Cs3GdI6 (C2, No. 5) by ML-r2SCAN+rVV10 shifted to the HSE06 gap -> Abbe value 29.4
AgZnInS3 (Cm, No. 8), 300 K by ML-r2SCAN+rVV10 -> median vg (heat carriers) 1.80 km/s
Mg7Zn7FeCoO16 (Pmmm, No. 47) by ML-r2SCAN+U -> V/N 9.64 Å^3/atom
Sr2Ni(SnO3)3 (P-1), at 300 K by ML-r2SCAN+U -> median phonon scattering time for heat-carrying modes 12.5 ps
Y2PdNi3Sn2 (P3m1, No. 156) by ML-r2SCAN -> R(550 nm) 43.1 %
RbZrF5 (Immm) by ML-r2SCAN shifted to the HSE06 gap -> E_onset (direct absorption, α = 10/μm) 8.97 eV
Ba2AuGaS5 (Cmc21, No. 36) by ML-r2SCAN+rVV10 and r2SCAN -> ⟨ħω_LO⟩ 24.2 meV
NaInSb2S6 (P-1, No. 2) by ML-r2SCAN -> electron density-of-states effective mass 1.04 m0
Sr2SnS4 (Cmmm) by ML-r2SCAN+rVV10 -> band-gap shift per unit pressure 31 meV/GPa
Y2Rh3PtGe4 (P-4m2, No. 115) by ML-r2SCAN -> V/N 17.6 Å^3/atom
Zr3Mo4Se14 (P312, No. 149) by ML-r2SCAN+rVV10 shifted to the HSE06 gap -> refractive index in the long-wavelength limit 3.47
K3In2AsSe2 (P21/m, No. 11) by ML-r2SCAN+rVV10 -> band-gap shift per unit pressure 99 meV/GPa
Y3RhIr2In3 (P-62m, No. 189) by ML-r2SCAN -> interband ε2 at 1 eV 40.1
CaY2HfO6 (R3, No. 146) by ML-r2SCAN shifted to the HSE06 gap -> index of refraction at 589 nm for light polarized perpendicular to the c-axis 1.96
Ti9Cd4Co2Cu2N3 (I4/mmm, No. 139) by ML-r2SCAN -> minimum unscreened plasma energy over polarizations 1.30 eV
HfTi2NiRh2Pd3 (Amm2, No. 38) by ML-r2SCAN -> 66 component of the elastic stiffness tensor in Voigt notation 96.2 GPa